{"compound": "Co with Mn in solid solution (550 K)", "method": "ML-DFT-r2SCAN", "ΔG_seg (bulk → GB) [eV]": -0.3}
{"compound": "Mo with Se in solid solution (800 K)", "method": "ML-DFT-r2SCAN", "ΔG_seg (bulk → GB) [eV]": -1.4}
{"compound": "Ag with Cl in solid solution (700 K)", "method": "ML-DFT-r2SCAN", "ΔG_seg (bulk → GB) [eV]": -0.5}
{"compound": "Ni with Ru in solid solution (500 K)", "method": "ML-DFT-r2SCAN", "ΔG_seg (bulk → GB) [eV]": -0.2}
{"compound": "Rh with P in solid solution (550 K)", "method": "ML-DFT-r2SCAN", "ΔG_seg (bulk → GB) [eV]": -1.5}
{"compound": "Co with Cd in solid solution (600 K)", "method": "ML-DFT-r2SCAN", "ΔG_seg (bulk → GB) [eV]": -0.7}
{"compound": "Ni with P in solid solution (850 K)", "method": "ML-DFT-r2SCAN", "ΔG_seg (bulk → GB) [eV]": -1.0}
{"compound": "Ni with Si in solid solution (400 K)", "method": "ML-DFT-r2SCAN", "ΔG_seg (bulk → GB) [eV]": -0.4}